Surrogate-model predictions

Task: estimate the ML-predicted r2SCAN+rVV10 result for P63/mmc Ru(0001) on P-3m1 Co2AlSi2(11-20).
Answer: work of separation 4.31 J/m²

Q: What does ML-predicted r2SCAN+rVV10 give for I41/amd MoB(001) on P63/mmc Mg(0001)?
A: The work of separation is 2.52 J/m².

Q: What does ML-predicted r2SCAN+rVV10 give for tetragonal Nb₄O₅(201) with a cubic Mo(110) overlayer?
A: The work of separation is 3.12 J/m².

Task: estimate the ML-predicted r2SCAN+rVV10 result for orthorhombic Cd₂GeAs₄(100) with a cubic Yb(111) overlayer (remark: this method failed a lab check: work of separation).
Answer: work of separation 1.91 J/m²

Task: estimate the ML-predicted r2SCAN+rVV10 result for Cr(110) on a C40-type TaSi₂(112̄1) substrate (remark: this method has passed no lab check, and failed one on pairs that react).
Answer: work of separation 4.24 J/m²

Task: estimate the ML-predicted r2SCAN+rVV10 result for tetragonal AgGaS₂(101) with a cubic LaPd₃(100) overlayer (remark: this method failed a lab check: work of separation).
Answer: work of separation 2 J/m²

Task: estimate the ML-predicted r2SCAN+rVV10 result for tetragonal BaTe₂(112) with a cubic SrF₂(110) overlayer.
Answer: work of separation 0.54 J/m²

Q: What does ML-predicted r2SCAN+rVV10 give for Fm-3m HoS(100) on Fm-3m SnF3(100) (remark: this method failed a lab check: work of separation)?
A: The work of separation is 1.73 J/m².